These calculated values have been blurred a little, so none is exact

alpha-Al2O3 [R-3c], Ga_Al-N_O complex / approximate HSE06 / 0/-1 charge-state transition energy above the VBM 3.07 eV
wurtzite AlN, Ca replacing an Al atom paired with Ge on the Al site / approximate HSE06 / binding energy at E_F = the valence band's top -0.14 eV
rhombohedral LaAlO3, complex of calcium substituting for lanthanum and nitrogen substituting for oxygen / approximate HSE06 (remark: the host may rearrange around Ca_La–N_O(0)) / charge-neutral pair binding energy 1.35 eV
wurtzite GaN, Mn_Ga substitution paired with zinc at a gallium site / approximate HSE06 / binding energy (positive if they attract) (Mn_Ga(+2) + Zn_Ga(-1) → Mn_Ga–Zn_Ga(+1)) 1.14 eV
TiO2, +3 state of Ga interstitial, rutile / approximate r2SCAN / activation energy for migration (along [0 0 1]) 0.26 eV
bixbyite In2O3 [Ia-3], substitutional Sn on the In site and Mg substituting for In on neighbouring sites / approximate HSE06 / binding energy when E_F lies at mid-gap 0.58 eV
4H-SiC, B on C's site next to a vacancy of Si / approximate HSE06 (remark: B_C–v_Si(-1) can rearrange into a lower defect; B_C–v_Si(-2) can rearrange into a lower defect; B_C–v_Si can rearrange into a lower defect) / transition level above valence band (-1/-2) 2.23 eV
monoclinic HfO2 [P21/c], calcium replacing a hafnium atom beside barium in place of one hafnium atom / approximate HSE06 (remark: the host may rearrange around Ba_Hf–Ca_Hf(0); the host may rearrange around Ba_Hf(0); the host may rearrange around Ca_Hf(0)) / neutral-state association energy 1.68 eV
β-Si3N4, C on N's site next to O on N's site / approximate HSE06 (remark: C_N–O_N(-2) has rearranged away from the named sites; the host may rearrange around C_N–O_N(-2); the host may rearrange around O_N(-1)) / binding energy (positive if they attract) (C_N(-1) + O_N(-1) → C_N–O_N(-2)) -0.53 eV
wurtzite BeO, mobile interstitial B with charge -1 / approximate r2SCAN / activation energy for migration (within the (0 0 1) plane) 0.7 eV
diamond cubic Si [Fd-3m], 1NN complex of substitutional Te on the Si site with the Ge-on-Si substitution / approximate HSE06 / binding energy (attraction positive) for Ge_Si(0) + Te_Si(0) → Ge_Si–Te_Si(0) 0.1 eV
HfZrO4 [Pc], La_Hf-H_i complex, an ordered alloy / approximate HSE06 (remark: the host may rearrange around La_Hf–H_i(+2); the host may rearrange around La_Hf(+2)) / pair binding energy for a Fermi level at the host's own trapped hole's level -0.22 eV
alpha-SnO [P4/nmm], K_Sn substitution paired with potassium on the tin site / approximate HSE06 / binding energy in the neutral charge state -0.39 eV
GaSb, -2 state of Zr_Ga + V_Ga complex, zinc-blende / approximate HSE06 / kinetic barrier to long-range diffusion (at least along [1 2 -1]) 2 eV
rock-salt MgO, Mg vacancy directly beside a vacancy on the Mg sublattice / approximate HSE06 (remark: v_Mg–v_Mg(-4) may not be converged) / binding energy (positive if they attract) (Fermi level at the conduction band's bottom) -2.07 eV
monoclinic ZrO2, Mg at a site normally held by Zr immediately neighbouring substitutional C on the O site / approximate HSE06 / neutral complex dissociation energy 4.64 eV